Machine-learning estimates, not calculations

When Zr on Hf's site next to interstitial Na in monoclinic HfO2 (P21/c) is calculated with ML-predicted HSE06, the binding energy ((Zr_{Hf}-Na_{i})¹⁺ from Zr_{Hf}⁰ + Na_{i}¹⁺, positive means attraction) is 0.04 eV.
When a sulfur-on-oxygen substitution neighboring interstitial sodium (S_{O}–Na_{i}) in zinc monoxide is calculated with ML-predicted HSE06, the binding energy (neutral defects, positive means attraction) is 0.11 eV.
We ran estimated HSE06 on a potassium-on-aluminum substitution neighboring a magnesium-on-aluminum substitution (K_{Al}–Mg_{Al}) in aluminium arsenide and found that its binding energy (neutral defects, positive means attraction) is 0.39 eV.
When an aluminum-on-zirconium substitution neighboring an oxygen self-interstitial (Al_{Zr}–O_{i}) in monoclinic zirconium oxide is calculated with ML-HSE06, the binding energy ((Al_{Zr}-O_{i})³⁻ from Al_{Zr}¹⁻ + O_{i}²⁻, positive means attraction) is 0.05 eV.
We ran ML-estimated HSE06 on O on N's site next to Zr on Si's site in beta-Si3N4 (P63/m) and found that its binding energy ((O_{N}-Zr_{Si})¹⁺ from O_{N}¹⁺ + Zr_{Si}⁰, positive means attraction) is 0.71 eV.
We ran ML-estimated HSE06 on a boron-on-gallium substitution neighboring a zirconium-on-gallium substitution (B_{Ga}–Zr_{Ga}) in gallium mononitride and found that its binding energy (Fermi level in the middle of the gap, positive means attraction) is 0.16 eV.
We ran ML-HSE06 on Fe on In's site next to a vacancy of Ga in InGaZnO4 (P2/m) (an ordered alloy) and found that its binding energy ((Fe_{In}-V_{Ga})¹⁺ from Fe_{In}¹⁺ + V_{Ga}⁰, positive means attraction) is 0.27 eV.
We ran ML-predicted HSE06 on a tellurium-on-oxygen substitution neighboring interstitial hydrogen (Te_{O}–H_{i}) in corundum (aluminium oxide) and found that its binding energy (Fermi level in the middle of the gap, positive means attraction) is 0.72 eV.
We ran ML-HSE06 on a carbon-on-nitrogen substitution neighboring a zirconium-on-boron substitution (C_{N}–Zr_{B}) in c-boron nitride and found that its binding energy ((C_{N}-Zr_{B})⁰ from C_{N}¹⁻ + Zr_{B}¹⁺, positive means attraction) is 0.85 eV.
We ran ML-predicted HSE06 on a carbon-on-lanthanum substitution neighboring a silicon-on-lanthanum substitution (C_{La}–Si_{La}) in hexagonal lanthanum(III) oxide (P-3m1, No. 164) and found that its binding energy (neutral defects, positive means attraction) is 2.46 eV.
We ran surrogate HSE06 on Be on Zr's site next to P on O's site in HfZrO4 (Pc) (an ordered alloy) and found that its binding energy ((Be_{Zr}-P_{O})¹⁺ from Be_{Zr}²⁻ + P_{O}³⁺, positive means attraction) is 3.44 eV.
We ran ML-estimated HSE06 on Y on Hf's site next to interstitial vanadium (V, which isn't a vacancy) in HfSiO4 (I41/amd) and found that its binding energy ((Y_{Hf}-vanadium_{i})²⁻ from Y_{Hf}¹⁻ + vanadium_{i}¹⁻, positive means attraction) is -0.1 eV.